## Cr3C (R-3m), (0001) surface
ML-DFT (r2SCAN) results
E_surf: 2.65 J/m2

## amorphous Al29Sr29Zr24Si18 oxide
ML-r2SCAN+rVV10 results
remark: a learned potential made the glass
Young's modulus of elasticity: 85 GPa

## Zr6W12O47Se (Cm)
ML-r2SCAN+rVV10 results
E_form: -2.61 eV per atom

## cobalt containing dissolved zirconium at 600 kelvin
ML-DFT (r2SCAN) results
Gibbs energy of GB segregation: -0.99 eV

## a-SiO2/WLu interface
ML-DFT (r2SCAN) results
remark: a learned potential made the glass
work per unit area to separate the interface without relaxation: 2.79 J/m2

## TiF3 (titanium trifluoride) (P-3c1), F_i
ML-hybrid DFT (HSE06) results
remark: further charges may be stable
acceptor ionization energy (0/−1): 1.09 eV

## LaScO3/PbSnO3 on LaScO3(001)
an ML model of a dielectric-dependent hybrid + SOC results
remark: this method failed a lab check
E_v(first layer) - E_v(second layer): -0.59 eV

## Ag6NbVPo8 (R32)
ML-r2SCAN+rVV10 results
B_0: 27.3 GPa

## NiSi (nickel monosilicide) (Cmcm)
ML-DFT (r2SCAN) results
orientation-averaged linear expansion coefficient α(300 K): 10.4 ×10⁻⁶ K⁻¹

## NaCo3O6 (Cmcm)
ML-hybrid DFT (HSE06) results
predicted bandgap: 2.68 eV

## Ni8AlB15O32 (P1)
ML-r2SCAN+U results
hole effective mass: 11.8 m₀

## non-crystalline SiBaAlOxNy (Si:Ba:Al = 67:23:10, O:N = 37:63)
ML-r2SCAN+rVV10 results
remark: a learned potential made the glass
density ρ: 3.68 g cm⁻³